Estimates only: a machine-learned model predicted what each named method would give, and no value below is a calculation or measurement. Some random noise has been added.

Using estimated HSE06, we find that the pairwise binding energy for La on the Al sublattice adjacent to a single Ag interstitial in Al2O3 (C2/m) (remark: all defects neutral) is about 0.35 eV.
The estimated HSE06 prediction for the pair binding energy of a defect pair in bixbyite In2O3 with interstitial Au next to a single Fe interstitial (remark: all defects neutral) is 0.59 eV.
The short answer is that the estimated HSE06 pair binding energy for substitutional Hf on the Sn site next to F on the O sublattice in SnO (P4/nmm) (remark: all defects neutral) is -0.16 eV.
The neutral binding energy (referenced to the two isolated neutral defects, positive if pairing is favoured) obtained with estimated HSE06 for Al2O3 (R-3c) with Co at an interstitial site sitting right next to substitutional Sr on the Al site is about 6.8 eV.
Evaluating the defect-pair binding energy for S occupying one O site paired with the Co_La substitutional defect at nearest-neighbour distance in LaAlO3 (R-3c) (remark: all defects neutral) with estimated HSE06 gives 1.7 eV.
The value we adopt for the estimated HSE06 pair binding energy of a defect pair in rhombohedral LaAlO3 with an extra Ti atom between lattice sites next to Ru on the Al sublattice (remark: all defects neutral) is 5.4 eV.
Estimated HSE06 puts the binding energy (neutral pair relative to its separate neutral parts, positive if bound) for the nearest-neighbour configuration of Mn at an interstitial site and Mg occupying one In site in InGaAs2 (P-4m2) at 1.6 eV.
Estimated HSE06 binding energy (cost of moving the two defects far apart, all species neutral) for the Se_O substitutional defect and P on the O sublattice in adjacent positions in the ZnO (P63mc) lattice: 0.1 eV.
The value we adopt for the estimated HSE06 neutral-pair binding energy of Cl at a site normally held by O in the first coordination shell of F at an interstitial site in Al2O3 (R-3c) is 4.4 eV.
Using estimated HSE06, we find that the defect-defect binding energy for Se occupying one N site in the first coordination shell of the N interstitial in BN (P63/mmc) (remark: all defects neutral) is 5.2 eV.
This section concerns a pair of adjacent defects in cubic BN comprising H at an interstitial site and Ru on the B sublattice, whose neutral complex binding energy in estimated HSE06 is about 0.8 eV.
System: a complex of the Sc interstitial and a single Nb interstitial at nearest-neighbour separation in rock-salt MgO (remark: all defects neutral); functional: estimated HSE06; binding energy: about 4.25 eV.
In the estimated HSE06 description of the Zn-on-Ga substitution directly beside Pd at a site normally held by Ga in In0.5Ga0.5As, with In and Ga in alternate (001) planes (the real alloy is mostly random) (remark: all defects neutral), the defect-defect binding energy is 0.4 eV.
